Machine-learning estimates for materials that may not exist (not first-principles results).

formula, theory, remark, electron barrier [eV]
Ge(001) covered by NbGa3, ML-r2SCAN with HSE06 band edges, this method failed a lab check, 0.54
Pd2Ga on c-BN(110), ML-r2SCAN with HSE06 band edges, this method failed a lab check, 2.49